Estimated by a model fitted to DFT

When Te migration by the interstitial mechanism in Si3N4 (space group P63/m) (β-phase, charge 0) is calculated with ML-estimated HSE06, the migration barrier is 0.24 eV. When the O_Ge-N_i pair in zinc-blende SiGe (an ordered alloy) is calculated with estimated HSE06 (remark: shallow levels aren't counted), the ε(+1/0) referenced to the valence band edge is 0.6 eV. When Pd interstitial, q = +1 in Ge (space group Fd-3m) (diamond-cubic) is calculated with estimated r2SCAN, the migration energy is 0.18 eV. When In on Al's site next to N on O's site in rhombohedral LaAlO3 is calculated with ML-HSE06, the binding energy for In_Al(+1) + N_O(+4) → In_Al–N_O(+5) is 0.05 eV. When an extra Be atom between lattice sites and Al on the Zn sublattice side by side in wurtzite ZnO is calculated with ML-estimated HSE06, the binding energy at E_F = the valence band's top is -1.15 eV. When a Lu_W substitution paired with a vacant W site in 2H-WS2 is calculated with ML-HSE06, the fixed-charge binding energy for Lu_W(-1) + v_W(-1) → Lu_W–v_W(-2) is 0.68 eV. We ran estimated HSE06 on As on N's site next to Sn on Al's site in wurtzite AlN and found that its E_B (neutral) is 0.58 eV. We ran ML-predicted hybrid DFT (HSE06) on a pair made of a tin atom occupying an yttrium lattice site and vanadium at an interstitial site in cubic yttrium oxide and found that its binding energy E_b (neutral pair from neutral constituents, energy cost of separating the pair) is 2.39 eV. When the H interstitial immediately neighbouring Ti on the W sublattice in bulk 2H-WSe2 is calculated with ML-predicted HSE06, the binding energy (positive if they attract) (between neutral defects) is 1.65 eV. We ran ML-estimated r2SCAN on K_Si with a neighbouring V_Si, q = +1 in SiC (space group P63mc) (4H) and found that its rate-limiting migration barrier is 4.75 eV. When the nearest-neighbour pair of one Cl atom in place of a host N atom and O substituting for N in wurtzite GaN is calculated with surrogate HSE06, the E_B (neutral) is 0.27 eV. We ran surrogate HSE06 on Ca on In's site next to F on O's site in bixbyite In2O3 (remark: shallow levels aren't counted) and found that its (+1/0) level measured from the valence band maximum is 0.33 eV. We ran ML-estimated HSE06 on a nearest-neighbor pair of interstitial iron and a silver atom occupying a tin site in rutile SnO2 and found that its binding energy evaluated at the conduction band's bottom is 2.3 eV. When the Cl_As-I_As pair in zinc-blende AlAs (space group F-43m) is calculated with ML-predicted HSE06, the binding energy for Cl_As(0) + I_As(+2) → Cl_As–I_As(+2) is 0.52 eV. When the Co_i defect and a single C atom replacing O on neighbouring sites in monoclinic HfO2 is calculated with estimated HSE06, the binding energy (positive if they attract) (C_O(+4) + Co_i(+2) → C_O–Co_i(+6)) is -1.18 eV. When a nearest-neighbor pair of oxygen at a carbon site and substitutional lithium on the carbon sublattice in C (space group Fd-3m) is calculated with ML-HSE06, the binding energy at E_F = mid-gap is 6.15 eV.